Estimated by a model fitted to DFT

formula, case, theory, migration barrier [eV]
3C-SiC, "diffusion of the Ti(C)-V(C) complex, charge state -4", estimated r2SCAN, 4.22